# Approximate values from a learned model for possibly hypothetical materials

| Formula | Symmetry | Case | Method | Remark | Result |
|---|---|---|---|---|---|
| Cs3Ba2TaO6 | P3m1 | - | ML-HSE06 hybrid DFT | - | estimated band gap 3.8 eV |
| orthorhombic KNbO3(010) on tetragonal CdZnTe2(100) [zincblende (110)] | - | - | ML-r2SCAN+rVV10 with HSE06 band edges | - | valence band offset of KNbO3 with respect to CdZnTe2 -3.1 eV |
| (110) MgZn2Se3 surface | Cmc2_1 | - | ML-r2SCAN+rVV10 | - | valence band maximum below the vacuum level 6.3 eV |
| LiZn2AlTe4 | I-42m | neutral Al monovacancy, Al-rich | ML-r2SCAN+rVV10 | - | E_form 3.7 eV |
| Sc2MgZn16 | Pmn2_1 | - | ML-r2SCAN meta-GGA | - | heat of formation -0.2 eV atom⁻¹ |
| amorphous Zn44Sb42Al14 oxide | - | - | ML-r2SCAN+rVV10 | a learned potential made the glass | energy of formation ΔEf -1.8 eV atom⁻¹ |
| Sr2I3Br | C2/m | S on Br's site | ML-r2SCAN+rVV10 with HSE06 band edges | further charges may be stable | (0/1−) defect level above the top of the valence band 1.4 eV |
| Nb4Fe7Ir4Pt2 | P6_3/mmc | - | ML-r2SCAN meta-GGA | - | K0 221 GPa |
| Ga2AsSb(001)/ScGe interface | - | - | ML-r2SCAN meta-GGA | - | interfacial energy 0.0 J/m2 |
| TaCoIrAl | F-43m | - | ML-r2SCAN meta-GGA | - | K0 239 GPa |
| amorphous Al80H20 at 2.226 g/cm³ | - | - | ML-r2SCAN+rVV10 | a learned potential made the glass | E 94 GPa |
| K4LaCe3S8 | R-3m | - | ML-r2SCAN+rVV10 | - | K0 43 GPa |
| Hf2CoIrAs2 | Pm | - | ML-r2SCAN meta-GGA | - | heat of formation -0.9 eV atom⁻¹ |
| Pu2S(PS4)2 | Cmce | - | ML-r2SCAN+U and HSE06 | - | ε∞ 5.3 |
| FrK2Rb6Li3Bi4F24 | P-1 | - | ML-HSE06 hybrid DFT | - | estimated band gap 6.0 eV |
| (20-1) La6GeAs2Se3 surface | C2/m | - | ML-r2SCAN+rVV10 | - | work function 2.9 eV |